Surrogate-model predictions

fcc Cu(111) on a cubic Li$_{2}$S(110) substrate was studied in ML-r2SCAN+rVV10 (remark: this method failed a lab check: work of separation), where its work of separation equals 1.01 J/m².

Within ML-r2SCAN+rVV10, orthorhombic IrGe(101) on a trigonal CaMg$_{2}$Bi$_{2}$(0001) substrate (remark: this method failed a lab check: work of separation) is found to have a work of separation of 1.61 J/m².

tetragonal AlInP$_{2}$(100) [zincblende (110)] on a cubic NaCl(100) substrate was studied in ML-r2SCAN+rVV10, where its work of separation equals 0.42 J/m².

Within ML-r2SCAN+rVV10, cubic LaH$_{2}$(110) on a tetragonal ZnF$_{2}$(110) substrate (remark: this method failed a lab check: work of separation) is found to have a work of separation of 1.84 J/m².

tetragonal MoSi$_{2}$(001) on a tetragonal Ti$_{2}$N(110) substrate was studied in ML-r2SCAN+rVV10, where its work of separation equals 4.33 J/m².

P63/mmc Zr(10-10) on P63/mmc CuS(0001) was studied in ML-r2SCAN+rVV10, where its work of separation equals 4.11 J/m².

body-centered cubic Na(110) on a hexagonal Zr(0001) substrate was studied in ML-r2SCAN+rVV10, where its work of separation equals 1.3 J/m².

Within ML-r2SCAN+rVV10, Pm-3m LuPd(111) on Pm-3m Ti3AlC(100) is found to have a work of separation of 2.95 J/m².